Estimated by a model fitted to DFT

crystal  symmetry  case  method  remark  result
baddeleyite-type hafnium oxide  -  Be interstitial defect neighboring a substitutional Ca impurity at the Hf site  ML-predicted HSE06  -  binding energy (positive if they attract) (Ca_Hf(-2) + Be_i(0) → Ca_Hf–Be_i(-2)) 0.34 eV
β-gallium oxide  -  substitutional Sc impurity at the Ga site neighboring a substitutional Ag impurity at the Ga site  surrogate HSE06  -  binding energy (positive if they attract) (Ag_Ga(0) + Sc_Ga(0) → Ag_Ga–Sc_Ga(0)) 0.08 eV
4H-silicon carbide  -  substitutional F impurity at the C site neighboring a substitutional Be impurity at the C site  estimated HSE06  -  binding energy (positive if they attract) (Be_C(-1) + F_C(+1) → Be_C–F_C(0)) 2.3 eV
wurtzite aluminum nitride  P63mc  substitutional Cd impurity at the Al site neighboring a substitutional C impurity at the Al site  surrogate HSE06  -  binding energy (positive if they attract) (Fermi level at the valence band's top) 0.57 eV
α-alumina  R-3c  substitutional Se impurity at the O site neighboring a substitutional Cl impurity at the O site  ML-predicted HSE06  -  binding energy (positive if they attract) (Cl_O(+1) + Se_O(+1) → Cl_O–Se_O(+2)) 0.12 eV
diamond cubic silicon  Fd-3m  Li interstitial defect neighboring a Cl interstitial defect  ML-estimated HSE06  shallow levels aren't counted  transition level above valence band (+2/+1) 0.67 eV